Q: What does ML-r2SCAN give for Ga6Ni14Rh4Sc19 (Pmmn, orthorhombic)?
A: The Debye temperature is 380 K.

Task: estimate the ML-r2SCAN result for AuN4NbZr4 (P-1, triclinic).
Answer: cohesive energy with spin-orbit coupling 6.69 eV/atom

Task: estimate the ML-r2SCAN result for AlB6Sc4 (Cmmm, orthorhombic).
Answer: mean sound speed 6.89 km/s

Task: estimate the ML-r2SCAN result for Al6Mg4Sr (P-6m2, hexagonal).
Answer: Debye temperature 377 K

Task: estimate the ML-r2SCAN result for Ta8Zn5Cu35 (C2/m) (remark: probably metallic, and in good metals electrons carry most of the heat).
Answer: minimum lattice thermal conductivity 0.97 W/(m K)

Q: What does ML-r2SCAN give for Sn6Ta6Zr (P6/mmm, hexagonal)?
A: The lowest plasma frequency is 2.55 eV.

Task: estimate the ML-r2SCAN+rVV10 shifted to the HSE06 gap result for Br13Cs3K4PdZn2 (P-43n, cubic).
Answer: refractive index at long wavelengths 1.78

Q: What does ML-r2SCAN give for Ag2Ir2Sr (Fddd, orthorhombic)?
A: The interband ε2 (0.75 eV) is 27.5.